## a-Si15.8Sc15.4Hf4.7O64.1
ML-r²SCAN+rVV10 results
remark: a learned potential made the glass
Young's modulus E: 99 GPa

## amorphous silicon-nitrogen-oxygen-hydrogen (31 at.% Si, 24 at.% N, 12 at.% O and 33 at.% H, density 2.456 g/cm³)
ML-r²SCAN+rVV10 results
remark: a learned potential made the glass
Young's modulus E: 106 GPa

## a-Ti25Ge5.3Si3O66.7
ML-r²SCAN+rVV10 results
remark: a learned potential made the glass
Young's modulus E: 101 GPa

## a-Si26.5Al6Ca2.8O64.7
ML-r²SCAN+rVV10 results
remark: a learned potential made the glass
Young's modulus E: 71 GPa

## amorphous Hf53Sc24Ni20La3 oxide
ML-r²SCAN+rVV10 results
remark: a learned potential made the glass
Young's modulus E: 138 GPa

## amorphous Ag49S20Te22Se9
ML-r²SCAN+rVV10 results
remark: a learned potential made the glass
Young's modulus E: 34 GPa

## amorphous Si77Al23 oxynitride with 49% N
ML-r²SCAN+rVV10 results
remark: a learned potential made the glass
Young's modulus E: 169 GPa

## a-Al34.8Sn4.3O60.9
ML-r²SCAN+rVV10 results
remark: a learned potential made the glass
Young's modulus E: 164 GPa

## a-Zr28.7Te4.7O66.7
ML-r²SCAN+rVV10 results
remark: a learned potential made the glass
Young's modulus E: 119 GPa

## a-Ti15.5B11.1Al10.3O63.1
ML-r²SCAN+rVV10 results
remark: a learned potential made the glass
Young's modulus E: 103 GPa

## amorphous germanium-antimony-boron-tellurium (23 at.% Ge, 13 at.% Sb, 20 at.% B and 44 at.% Te)
ML-r²SCAN+rVV10 results
remark: a learned potential made the glass
Young's modulus E: 32 GPa

## a-SiB0.818C2.727 (density 2.982 g/cm³)
ML-r²SCAN+rVV10 results
remark: a learned potential made the glass
Young's modulus E: 369 GPa

## amorphous Mg92Sc8 oxynitride with 71% N
ML-r²SCAN+rVV10 results
remark: a learned potential made the glass
Young's modulus E: 111 GPa

## a-Sr25.2Ti8Te7.5Al1.3O58.1
ML-r²SCAN+rVV10 results
remark: a learned potential made the glass
Young's modulus E: 56 GPa

## amorphous Ge34Ta25Se41
ML-r²SCAN+rVV10 results
remark: a learned potential made the glass
Young's modulus E: 54 GPa

## amorphous Ag83Ga10Ba7 oxide
ML-r²SCAN+rVV10 results
remark: a learned potential made the glass
Young's modulus E: 56 GPa